ML estimates for possibly hypothetical materials

Within ML-r2SCAN+rVV10, a-Si₀.₅₃Y₀.₃₄Zr₀.₁₃O₁.₈₃ (remark: a learned potential made the glass) is found to have a dens. of 3.80 g cm⁻³.

A Hᵢ center in ZnMgGe₂As₄ (I4̄) was studied in an ML model of the study of a defect (r2SCAN+rVV10, against HSE06's band edges) (remark: further charges may be stable), where its defect formation energy for a midgap Fermi level, minimized over the allowed atomic chemical potentials equals 1.64 eV.

A dilute Sn solute in Hf (P6₃/mmc) was studied in ML-r2SCAN meta-GGA, where its solution enthalpy referenced to the pure solute element equals -0.83 eV.

Within ML-r2SCAN+rVV10, NiMgP₂S₆ (Cc) (remark: without LO-TO splitting) is found to have a highest-frequency Γ mode without LO–TO splitting of 607 cm^-1.